Rough figures, taken from calculations and perturbed at random

{"formula": "alpha-GaN", "case": "Si at a site normally held by Ga as a nearest neighbour of one Li atom in place of a host Ga atom", "xc": "approximate HSE06", "complex binding energy, Li_Ga(-2) + Si_Ga(+1) → Li_Ga–Si_Ga(-1) [eV]": 0.91}
{"formula": "corundum (Al2O3)", "case": "F_O-Zr_Al pair", "xc": "approximate HSE06", "binding energy associated with F_O(-1) + Zr_Al(-1) → F_O–Zr_Al(-2) [eV]": 2.09}
{"formula": "monoclinic HfO2", "sg": "P21/c", "case": "1NN complex of the Si-on-Hf substitution with one Y atom in place of a host Hf atom", "xc": "approximate HSE06", "binding energy evaluated at mid-gap [eV]": 0.34}
{"formula": "monoclinic ZrO2", "case": "La on Zr's site next to Sr on Zr's site", "xc": "approximate HSE06", "energy released by the reaction La_Zr(-1) + Sr_Zr(-2) → La_Zr–Sr_Zr(-3) [eV]": -0.42}
{"formula": "α-quartz SiO2", "case": "complex of a C atom occupying a Si site and a C atom occupying a Si site", "xc": "approximate HSE06", "binding energy (attraction positive) for C_Si(0) + C_Si(+1) → C_Si–C_Si(+1) [eV]": 0.69}